Estimated by a model fitted to DFT

BaS₃(100) on top of hexagonal GaN(101̄0)
functional: ML-r2SCAN+rVV10
work of separation (WoS): 0.74 J m⁻²

LaRu₂(110) on top of ZnAs(010)
functional: ML-r2SCAN+rVV10
remark: this method failed a lab check: work of separation
work of separation (WoS): 2.71 J m⁻²

Fd-3m Bi2Ru2O7(110) on Fm-3m Ni(100)
functional: ML-r2SCAN+rVV10
work of separation (WoS): 2.54 J m⁻²

Ta₂Si(101) on top of AlB₂(0001)
functional: ML-r2SCAN+rVV10
work of separation (WoS): 4.01 J m⁻²